Machine-learned estimates follow: all values approximate what the named method would give, and none is a calculation or measurement. Some random noise has been added.

The short answer is that the ML-estimated r2SCAN segregation energy (final minus initial energy as the dopant leaves the semiconductor interior for the best interface site) for Mo2B (relaxed from COD 1511240) on Si(001) with substitutional Al on the Si site at the interface (remark: an idealized interface) is about -1.24 eV.
The ML-estimated r2SCAN result for the segregation energy (final minus initial energy as the dopant leaves the semiconductor interior for the best interface site) of the Ge-on-Si substitution at the plane of contact between Nb3Ge and Si(001) (remark: an idealized interface) is 0.1 eV.
Method: ML-estimated r2SCAN; property: interface segregation energy (referenced to the dopant inside the semiconductor, negative if the best interface site attracts it); structure: an interface between Os (hcp) and Si(110) containing a single Ge atom replacing Si (remark: an idealized interface); value: 0.15 eV.
At the ML-estimated r2SCAN level, the interfacial segregation energy (energy at the preferred interface site, taking the semiconductor interior as zero) for an interstitial Ti atom at the amorphous Hf0.6Mg0.4O1.6/Si(001) interface (remark: an idealized interface; a learned potential made the glass) is -0.9 eV.
The predicted segregation energy (dopant energy at the best interface site minus that inside the semiconductor) for a single Co interstitial at the interface between Er3Si5 and Ge(110) (remark: an idealized interface), using ML-estimated r2SCAN, is -2.24 eV.
Density functional theory with ML-estimated r2SCAN puts the segregation energy per atom (most stable interface position minus a position inside the semiconductor) for Al at an interstitial site at an interface site in the PtSi/SiGe(110) stack (remark: an idealized interface) at -3.1 eV.
For one Bi atom in place of a host Ge atom at the buried interface of TaC-covered Ge(110) (remark: an idealized interface), the best-site segregation energy (interface minus semiconductor interior) at the ML-estimated r2SCAN level of theory is -1.0 eV.
